| compound | space group | functional | estimated VBM–CBM gap [eV] |
|---|---|---|---|
| CaK₂Br₄ | Pbam | ML-DD-r2SCANH with spin-orbit coupling | 7.3 |
| monocalcium aluminate | I4̄ | ML-HSE06 | 6.0 |
| Al₂ScTe₂Br₃Cl₂ | Cc | ML-DD-RSH-CAM with spin-orbit coupling | 3.9 |
| In₅Ga₁₈GdN₂₄ | P1 | ML-HSEsol | 2.3 |
| ScInTeSe | R3m | ML-HSE06 | 0.3 |
| TcHg₇Mg₈Se₈S₈ | P1 | ML-HSE06 | 1.3 |
| RbNa2NpO5 | Immm | ML-HSE06 | 3.0 |
| Fe₂K₆O₅ | Cm | ML-HSE06 | 2.8 |
| Sr₂Hf₃S₈ | Pbam | ML-HSE06 | 2.2 |
| Sc4SbSeBr4 | P3m1 | ML-HSE06 | 0.0 |
| C₄H₇N₃O₂S | P2/c | ML-GW (G0W0 from r2SCAN) | 5.6 |
| Cr2FeSnO6 | P1 | ML-HSE06 | 2.4 |
| Zn₈Mg₃₀Li₂O₃₉ | P4/mmm | ML-QSGW | 6.9 |
| GaZnSiN₃ | P2₁ | ML-HSE06 | 4.3 |
| CdMgSb₄ | C2 | ML-HSE06 | 1.0 |
| copper(I) phosphate | P4̄3n | ML-GW (G0W0 from HSE06) | 2.0 |